Estimates, from a fitted model

Columns: ML-estimated hardness [HV]; ML-estimated Young's modulus [gigapascals]
Mn2.49Sn1.51 = 360 115
TaZn₃ (#62) = 398 202
Zn0.69Mn0.31Se = 144 59
Ba₂Sb = 139 40.4
Ga₂FeCo₃ = 553 195
Ba₂LiSi₃ = 371 66
Al₂₁Zn₂₅ (#167) = 388 99
SrDyCuO₃ = 571 107
Nb₂P₃Pt₂ = 855 200
In₀.₈Sn₀.₂ = 35.6 18.2
Nb₆N₅ (#12) = 1394 401
HoZrNb = 191 76
Ce₀.₀₄Ti₀.₉₆O₂ = 794 229
Pt₀.₈Bi₁.₃₇Sb₀.₅₅Rh₀.₂ = 438 95
CrPt₂ = 331 317
V₅GaB₂ = 1417 325
Yb₁₅O₁₉ = 795 158
Ru₂WSi₄ = 1131 320
CaPd₃ = 211 115
Hf₀.₉₅Zr₀.₀₅C₀.₉₇ (#225) = 2887 442
YbFe₃ = 373 123
Ti₀.₁₁Zr₀.₈₉B₂ = 2291 515
Co₀.₉₆Fe₀.₀₁₅Ni₀.₀₂₉Sc₀.₀₂Sb₀.₉₈S₀.₉₉₆ = 919 169
Ti0.2V0.8C (Fm-3m) = 3588 472